Estimates for ideal, clean interfaces

At the estimated r2SCAN+rVV10 level, Fm-3m Rh(111) on Cmcm CaPtO3(001) (remark: this method failed a lab check: work of separation) shows an ideal work of separation (W_sep) of 1.67 J/m^2.